# Approximate values from a learned model (not simulated directly)

Compound & Functional & Remark & Predicted Tauc gap [eV] \\
\hline
amorphous Si63Sr25B6Al6 oxide & ML-r2SCAN with HSE06's shift & a learned potential made the glass; this method failed a lab check & 6.5 \\
(Ta₂O₅)₀.₂₉₆(HfO₂)₀.₄₅₉(La₂O₃)₀.₁₈₅(TiO₂)₀.₀₅₉ glass & ML-r2SCAN with HSE06's shift & a learned potential made the glass; this method failed a lab check & 4.8 \\
(La₂O₃)₀.₄₂₉(TiO₂)₀.₃₁₄(SrO)₀.₂₅₇ glass & ML-r2SCAN with HSE06's shift & a learned potential made the glass; this method failed a lab check & 4.7 \\
amorphous Si48Y35B17 oxide & ML-r2SCAN with HSE06's shift & a learned potential made the glass; this method failed a lab check & 6.5 \\